Estimates, from a fitted model

Columns: ML-estimated elastic stiffness c_44 [GPa]; ML-estimated volume per atom [Å³]; ML-estimated thermal conductivity κ [W/m·K]
Cl54Mn23Al23 = 8.2 22.5 2.62
CsMn2ICl4 = 5.8 31.1 0.75
Fe3.5Ga0.5 = 115 12.16 24.0
Pr0.99Ce0.01Br3 = 13.2 29.8 0.66
Si0.85Se0.15O2 = 41.7 13.27 3.55
Fe3F8 = 43.7 13.07 5.2
R-3 Gd6MoO12 = 70 14.04 1.92
InSb0.04N0.96 = 57 15.77 35.4
Pd2O = 38.8 12.75 11.9
SrSe2 = 24.4 28.1 1.75
ZrNa8O6 = 40.0 13.75 3.67
ZnCuSiGeO6 = 48.8 11.02 3.56
Ni0.3Cu0.7 = 80 11.47 179
BaCl11P3 = 6.6 28.7 0.77
Nb2C = 102 13.89 37.6
FeAs4Pb4O11 = 21.9 15.85 1.14
Fm-3m Ti0.08Sc0.92N0.87O0.1 = 140 11.48 9.2
Fe0.19Mn0.81 = 123 12.34 9.8
Zn6Ga3As7 = 30.7 20.6 2.70
FeNiSn = 50.0 15.51 24.5
Ti2Ba2N2O11 = 27.6 13.46 1.85
W3In7 = 51 21.0 8.6
FeNbNi = 95 13.29 13.7
Fe0.34Mn0.66 = 116 12.08 14.1
TmCdCo4 = 62 14.64 17.2
R3m CSeO = 1.80 23.5 3.87
ZnIr = 120 13.79 89
GaCO3 = 44.2 9.70 5.4
Rh0.3Mn0.7 = 113 13.82 19.0
P-3m1 Co0.99Mn0.01O2H2 = 27.3 8.04 6.8
Sn6.2Mo3Te0.8 = 59 21.5 3.18
Fe8Mn5Si9 = 112 11.71 5.7